# ML estimates for materials that may not exist (not calculations)

SrCu2Al2 (I4/mmm) by ML-DFT-r2SCAN => Debye temperature 337 K
Ca-Cu-Pb compound CaCuPb (#189) by ML-DFT-r2SCAN => Debye temperature 237 K